# A fitted model's guesses for possibly hypothetical materials (not calculations)

At the ML-DFT-r2SCAN level, Mn2Zn5 [C2/c, no. 15] shows an energy of the lowest-lying plasmon of 14 eV.
At the ML-r2SCAN+rVV10 shifted to the HSE06 gap level, BiCl6KMg [P-31c, no. 163] shows an ideal solar conversion efficiency of a 0.5 micron thick PV cell without phonon-assisted absorption of 0 %.
At the ML-DFT-r2SCAN level, Mg7Se16Y4 [P-1, no. 2] shows a m*_DOS,h of 3.1 m₀.
At the ML-DFT-r2SCAN level, CsTaO3 [P-1] shows a F_vib(200 K) of 37 meV per atom.
At the ML-DFT-r2SCAN level, LaYH4 [P4/nmm] shows a dip reflectivity R_dip of 18 %.
At the ML-r2SCAN+U level, LiFeCr2O8 [P-1] shows a universal anisotropic index of 1.2.
At the ML-DFT-r2SCAN level, the neutral Ti vacancy (V_{Ti}) in CGaTi2 [P63/mmc, no. 194] (μ_Ti at the Ti-rich limit) shows a change in net magnetisation of 0.0 Bohr magnetons.
At the ML-HSE06 with spin–orbit coupling level, the interface of Ga0.6875In0.3125Sb with GaSb0.625P0.375 on InP(001) shows an estimated energy gap of GaP0.375Sb0.625 of 0.9 eV.
According to ML-DFT-r2SCAN, Al6MgP [R-3, no. 148] has a density of states at the Fermi level of 0.36 per eV per atom.
At the ML-DFT-HSE06 level, Ge3O9TiTl2 [P63/m, no. 176] shows an estimated lowest direct bandgap of 4.1 eV.
According to ML-DFT-r2SCAN, Tb2Ir3Ti5 [P21] has a minimum principal-axis bare plasma energy ħω_p,min of 1.4 eV.
According to ML-DFT-r2SCAN, Cd4LaSr [P6/mmm, no. 191] has an average volume per atom of 29 Å3/atom.
At the ML-r2SCAN shifted to the HSE06 gap level, Li2SSe2Zr [C2/m, no. 12] shows an E_onset (direct absorption, α = 10/μm) of 2.6 eV.
According to ML-DFT-r2SCAN, ordered Cs0.5Li0.5ZnAsO4 [P-1, no. 2] has an electron polaron binding energy of 124 meV.
According to ML-DFT-r2SCAN, Ir2Ni3Sn [P63/mmc, no. 194] has a spin polarization of the current of 32 %.
According to ML-r2SCAN+rVV10, Mn3OSb2 [Cmcm, no. 63] has an atomisation energy per atom of 3.7 eV/atom.